Machine-learning estimates, not calculations

ML-estimated r2SCAN+rVV10 predicts that Sb2TeSe2(0001) covered by CoAl(110) (remark: this method failed a lab check: work of separation) has a work of separation per unit area of 1.2 J/m2.

ML-estimated r2SCAN+rVV10 predicts that Pm-3m TiIr3(111) on R-3 MgPdF6(0001) (remark: this method failed a lab check: work of separation) has a work of separation per unit area of 3.5 J/m2.

ML-estimated r2SCAN+rVV10 gives ZrIr3(110) covered by YGa2(10-11) a work of separation per unit area of 4.39 J/m2.

ML-estimated r2SCAN+rVV10 gives P6/mmm LaCu2(0001) on Pmn21 TaIrTe4(001) a work of separation per unit area of 1.34 J/m2.

ML-estimated r2SCAN+rVV10 gives Fm-3m Na2S(111) on Fm-3m CdO(100) a work of separation per unit area of 0.48 J/m2.

ML-estimated r2SCAN+rVV10 predicts that ZnP2(001) covered by Ta2Se3(10-1) (remark: this method failed a lab check: work of separation) has a work of separation per unit area of 0.43 J/m2.

ML-estimated r2SCAN+rVV10 gives Y2C3(110) covered by V3Sn(100) a work of separation per unit area of 2.88 J/m2.

ML-estimated r2SCAN+rVV10 gives LaScO3(100) covered by LaPt2(110) (remark: this method failed a lab check: work of separation) a work of separation per unit area of 1.64 J/m2.